Machine-learning estimates, not calculations

Formula & Space group & Case & Functional & Remark & (1+/2+) level relative to the valence band maximum [eV] \\
\hline
α-Al2O3 & R-3c & Re on Al's site next to Sb on Al's site & ML-HSE06 & shallow levels aren't counted & 4.17 \\